Estimated by a model fitted to DFT

{"compound": "Fm-3m ZrC(100) on C2/c BiO2(11-1)", "method": "ML-r²SCAN+rVV10", "remark": "this method failed a lab check: work of separation", "work of separation [J/m²]": 3.1}
{"compound": "cadmium (0001)/Ge2As2Te5 (0001) junction", "method": "ML-r²SCAN+rVV10", "remark": "this method failed a lab check: work of separation", "work of separation [J/m²]": 0.5}
{"compound": "Ti3AlC (111)/CaMg2As2 (0001) junction", "method": "ML-r²SCAN+rVV10", "remark": "this method failed a lab check: work of separation", "work of separation [J/m²]": 1.5}
{"compound": "platinum silicide (101)/aluminum arsenide (110) junction", "method": "ML-r²SCAN+rVV10", "remark": "this method failed a lab check: work of separation", "work of separation [J/m²]": 1.5}
{"compound": "P63/mmc Tc(0001) on R-3c TeO3(12-32)", "method": "ML-r²SCAN+rVV10", "remark": "this method failed a lab check: work of separation", "work of separation [J/m²]": 4.8}
{"compound": "LaMg3 (111)/tantalum diarsenide (20-1) junction", "method": "ML-r²SCAN+rVV10", "work of separation [J/m²]": 2.4}
{"compound": "Ti3InN (100)/AuZn (110) junction", "method": "ML-r²SCAN+rVV10", "work of separation [J/m²]": 2.7}
{"compound": "TaNi3 (010)/CaZn2As2 (0001) junction", "method": "ML-r²SCAN+rVV10", "remark": "this method failed a lab check: work of separation", "work of separation [J/m²]": 2.6}